Machine-learning estimates for real and hypothetical materials:

Q: What does ML-r2SCAN meta-GGA give for CaHg2NiO12Se2Te2 (No. 77) (at 300 kelvin)?
A: The isotope-pure lattice thermal conductivity (LTC) is 0.93 W m-1 K-1.

Task: estimate the ML-r2SCAN meta-GGA result for Al2InSb3 (P42/n) (temperature: 300).
Answer: average lattice thermal conductivity κ_L at room temperature without isotope scattering (Boltzmann transport equation, r2SCAN) 7.2 W m-1 K-1

Task: estimate the ML-r2SCAN meta-GGA result for Cd4SeTe3 (No. 31).
Answer: average lattice thermal conductivity κ_L at room temperature without isotope scattering (Boltzmann transport equation, r2SCAN) 3.4 W m-1 K-1

Task: estimate the ML-r2SCAN+U result for Al2GeO4 (No. 88) (at 300 kelvin).
Answer: isotope-pure lattice thermal conductivity (LTC) 7.4 W m-1 K-1

Q: What does ML-r2SCAN meta-GGA give for Al3InSe26Si4Sn2Ti4 (No. 149) (temperature: 300)?
A: The average lattice thermal conductivity κ_L at room temperature without isotope scattering (Boltzmann transport equation, r2SCAN) is 1.69 W m-1 K-1.

Q: What does ML-r2SCAN meta-GGA give for Ag5Al5O30Sc4Ti6 (No. 12) (at 300 kelvin)?
A: The isotope-pure lattice thermal conductivity (LTC) is 3.8 W m-1 K-1.

Q: What does ML-r2SCAN meta-GGA give for Cs2AgIn3Te6 (C2/c) (temperature: 300)?
A: The average lattice thermal conductivity κ_L at room temperature without isotope scattering (Boltzmann transport equation, r2SCAN) is 0.250 W m-1 K-1.

Q: What does ML-r2SCAN meta-GGA give for Na4Sr2MgSi2N6 (C2/m)?
A: The average lattice thermal conductivity κ_L at room temperature without isotope scattering (Boltzmann transport equation, r2SCAN) is 3.9 W m-1 K-1.

Q: What does ML-r2SCAN meta-GGA give for B2O6Pb2Sr (No. 147) (at 300 kelvin)?
A: The isotope-pure lattice thermal conductivity (LTC) is 1.51 W m-1 K-1.

Q: What does ML-r2SCAN+rVV10 give for As2S2Te (No. 12) (temperature: 300)?
A: The average lattice thermal conductivity κ_L at room temperature without isotope scattering (Boltzmann transport equation, r2SCAN) is 1.38 W m-1 K-1.

Q: What does ML-r2SCAN meta-GGA give for BeCdHg6S8 (No. 2)?
A: The average lattice thermal conductivity κ_L at room temperature without isotope scattering (Boltzmann transport equation, r2SCAN) is 0.42 W m-1 K-1.

Q: What does ML-r2SCAN+rVV10 give for Mg2STe (No. 122)?
A: The average lattice thermal conductivity κ_L at room temperature without isotope scattering (Boltzmann transport equation, r2SCAN) is 8.9 W m-1 K-1.